Estimates, from a fitted model

# ML-estimated bulk modulus [GPa]; ML-estimated θ_D [K]
Cs₀.₄₉₈Rb₀.₃₃₂Fe₁.₇₂Se₂ (I4/mmm) 23 170
NiCl₀.₂F₁.₈ (P4₂/mnm) 100 434
CaSr₂C₂Bi₂O₈ 62 289
MnZnP 80 356
Ba₀.₄₂Ni₄Sb₆.₆₁Sn₅.₃₉ 90 272
Nb₂In₆SnTeO₁₇ 150 403
Fe₀.₉Ga₀.₁ 140 404
Sc₂Cu₂S₅ 77 333
Pt₁₅Si₄ 240 243
Pd₂W₃N 350 360
RbYb(WO4)2 (C2/c) 110 337
Li₄Be₃O₅ 100 930
KBaF₃ 40 281
CrSnTe₃ 33 181
NdFeAsO₀.₆₄F₀.₃₆ 90 306
CePd₁.₉₆Mo₀.₀₄P₂ 100 271